Crystal	Space group	System	Method	Remark	Result
BiSc2O5	C2/c	-	ML-HSE06	-	estimated energy band gap 1.8 eV
SiGe (28.125% Ge)/In0.6875Ga0.3125As0.1875P0.8125 heterojunction (substrate: GaAs(110))	-	-	ML-HSE06 + spin-orbit coupling	this method failed a lab check	CBO (In0.6875Ga0.3125As0.1875P0.8125 − Si0.71875Ge0.28125) 0.2 eV
HfWB3	Cmcm	(111) face	ML-r2SCAN	-	surface energy 2.8 J m-2
Mg11Cu2Sb8	P-1	(111) surface	ML-r2SCAN	-	surface energy 0.4 J m-2
Nb3Sb/4H-SiC(000-1) metal-semiconductor junction	-	-	ML-r2SCAN	-	energy per unit interface area 1.7 J m-2
Si0.09375Ge0.8125Sn0.09375/SiGe (75% Ge) heterojunction (substrate: Si0.875Sn0.125(001))	-	-	ML-HSE06 + spin-orbit coupling	this method failed a lab check	CBO (Si0.25Ge0.75 − Si0.09375Ge0.8125Sn0.09375) 0.0 eV
Sc2Pt on β-Ga2O3(001)	-	-	ML-r²SCAN with HSE06 band edges	this method failed a lab check	φBn -0.1 eV
glassy SnO2-SiO2-ZnO (40 mol% SiO2 and 17 mol% ZnO, balance SnO2)	-	-	ML-r2SCAN	a learned potential made the glass	static relative permittivity 9
Li2CdZnF6	I4/mmm	-	ML-r2SCAN	-	effective mass of electrons 0.6 m₀
Sr2IrPdN	P4/mmm	-	ML-r2SCAN	-	free-carrier plasma frequency 4.3 eV
La2Bi4O9	R3	neutral O vacancy, O-rich	ML-r2SCAN	-	formation enthalpy 3.3 eV
Ga4Fe8RuRh3C4	P4/mmm	-	ML-r2SCAN	-	bulk elastic modulus 198 GPa